Surrogate-model predictions

Within ML-r2SCAN+rVV10, TiRu(100) grown on BaAgP(0001) (remark: this method failed a lab check: work of separation) is found to have an interfacial work of separation of 1.07 J m-2.
Within ML-r2SCAN+rVV10, CaTi$_{2}$O$_{4}$(010) grown on KLaTe$_{2}$(10$\bar{1}$4) (remark: this method failed a lab check: work of separation) is found to have an interfacial work of separation of 1.17 J m-2.
Within ML-r2SCAN+rVV10, YPt$_{3}$(110) grown on K$_{2}$Te(110) (remark: this method failed a lab check: work of separation) is found to have an interfacial work of separation of 1.5 J m-2.
the Ca(001)/rock salt-structured SrO(001) interface was studied in ML-r2SCAN+rVV10 (remark: this method failed a lab check: a work of adhesion's change between two substrates), where its interfacial work of separation equals 0.6 J m-2.
TiW(100) [bcc (100)] grown on CaTi$_{2}$O$_{4}$(001) was studied in ML-r2SCAN+rVV10, where its interfacial work of separation equals 2.64 J m-2.
Pbcn V2C(110) on Fm-3m TiC(100) was studied in ML-r2SCAN+rVV10, where its interfacial work of separation equals 3.58 J m-2.
P63/mmc PdTe(10-10) on P63/mmc Mg(0001) was studied in ML-r2SCAN+rVV10, where its interfacial work of separation equals 1.37 J m-2.
Nb$_{2}$AlC(0001) grown on TiB$_{2}$(10$\bar{1}$2) was studied in ML-r2SCAN+rVV10, where its interfacial work of separation equals 4.52 J m-2.
cubic CdSe(110) grown on tetragonal HfO$_{2}$(100) was studied in ML-r2SCAN+rVV10, where its interfacial work of separation equals 0.73 J m-2.
the Al(001)/Si$_{3}$N$_{4}$(0001) (α-silicon nitride type) interface was studied in ML-r2SCAN+rVV10 (remark: this method failed its lab check), where its interfacial work of separation equals 2.03 J m-2.
NiAl(110) grown on CdAs$_{2}$(100) was studied in ML-r2SCAN+rVV10 (remark: this method failed a lab check: work of separation), where its interfacial work of separation equals 1.4 J m-2.
Pm-3m Sc3InN(110) on P-3m1 MgI2(0001) was studied in ML-r2SCAN+rVV10 (remark: this method failed a lab check: work of separation), where its interfacial work of separation equals 0.5 J m-2.
Within ML-r2SCAN+rVV10, the TiAl(101)/fluorite-structured CaF$_{2}$(110) interface (remark: this method failed a lab check: a work of adhesion's change between two substrates) is found to have an interfacial work of separation of 0.62 J m-2.
Within ML-r2SCAN+rVV10, Cd$_{2}$GeAs$_{4}$(001) grown on Er$_{2}$O$_{2}$Se(01$\bar{1}$1) is found to have an interfacial work of separation of 0.55 J m-2.
Within ML-r2SCAN+rVV10, IrO$_{2}$(100) grown on BiGaO$_{3}$(001) (remark: this method failed a lab check: work of separation) is found to have an interfacial work of separation of 1.59 J m-2.
Cu(001) on TaN-ended TaN(11−21) (ε-TaN structure) was studied in ML-r2SCAN+rVV10 (remark: this method has passed no lab check, and failed one on pairs that react), where its interfacial work of separation equals 2.65 J m-2.